Surrogate-model predictions

trigonal HfTe2 (0001) on an orthorhombic PdSi (111) substrate; ML-predicted r²SCAN+rVV10; work of separation: 0.85 J m-2
rock-salt PaAs (100) on a cubic CoGa (111) substrate; ML-predicted r²SCAN+rVV10; work of separation: 3.5 J m-2
orthorhombic Y3Ge5 (001) on a cubic Si (100) substrate; ML-predicted r²SCAN+rVV10 (remark: this method failed a lab check: work of separation); work of separation: 1.79 J m-2
bcc V (110) on a trigonal SiO2 (01-11) substrate; ML-predicted r²SCAN+rVV10 (remark: this method failed a lab check: work of separation); work of separation: 2.91 J m-2
cubic Rb2Se (111) on a spinel Mg2GeO4 (111) substrate; ML-predicted r²SCAN+rVV10; work of separation: 1.44 J m-2
Pm-3m ScAl3(100) on P-62m TaN(11-20); ML-predicted r²SCAN+rVV10; work of separation: 3.33 J m-2
hexagonal Be (0001) on a CaFe2O4-type SrY2O4 (001) substrate; ML-predicted r²SCAN+rVV10 (remark: this method failed a lab check: work of separation); work of separation: 1.55 J m-2
CuAu (101) in contact with YF3 (001); ML-predicted r²SCAN+rVV10 (remark: this method failed a lab check: a work of adhesion's change between two substrates); work of separation: 0.57 J m-2
P21/m ZrS3(001) on F-43m BN(110); ML-predicted r²SCAN+rVV10; work of separation: 0.41 J m-2
α-MoGe2 (001) on a rhombohedral NaYS2 (0001) substrate; ML-predicted r²SCAN+rVV10 (remark: this method failed a lab check: work of separation); work of separation: 0.49 J m-2
scheelite-type HfGeO4 (001) on a trigonal Li2ZrF6 (10-10) substrate; ML-predicted r²SCAN+rVV10; work of separation: 1.2 J m-2
hexagonal NdGa2 (10-11) on an orthorhombic TiGe2 (111) substrate; ML-predicted r²SCAN+rVV10; work of separation: 2.01 J m-2
hexagonal ZnS (0001)B on a hexagonal Li3P (0001) substrate; ML-predicted r²SCAN+rVV10; work of separation: 0.45 J m-2
R-3m HgIn(01-12) on Pm-3m Pd3Sn(111); ML-predicted r²SCAN+rVV10; work of separation: 2.04 J m-2
cubic K2O (111) on a cubic PbSe (111) substrate; ML-predicted r²SCAN+rVV10; work of separation: 0.76 J m-2
orthorhombic HfSi (001) on a fcc Pt (110) substrate; ML-predicted r²SCAN+rVV10; work of separation: 5.03 J m-2